Calculated results with some random noise added

At the approximate hybrid DFT (HSE06) level, Ga on Hf's site next to Mg on Hf's site in HfZrO4 (Pc) (an ordered alloy) (remark: the host may rearrange around Ga_Hf–Mg_Hf(+2); the host may rearrange around Ga_Hf–Mg_Hf(+1)) shows a transition level ε(2+/+) measured down from the CBM of 5.38 eV.
At the approximate hybrid DFT (HSE06) level, Ba on Hf's site next to interstitial Cu in monoclinic HfO2 (P21/c) (remark: the host may rearrange around Ba_Hf(0)) shows a pairing energy (positive if bound) for neutral pair from neutral constituents of 6.04 eV.
At the approximate hybrid DFT (HSE06) level, the (B_C + Va_Si) complex in 4H-carborundum (remark: B_C–v_Si(-2) can rearrange into a lower defect; B_C–v_Si can rearrange into a lower defect) shows a transition level ε(2-/3-) measured down from the CBM of 0.69 eV.
At the approximate hybrid DFT (HSE06) level, the (Sc_Ga + Sc_Ga) complex in wurtzite gallium mononitride (P6_3mc, hexagonal) shows a pairing energy (positive if bound) for Fermi level at the conduction band minimum of 0.05 eV.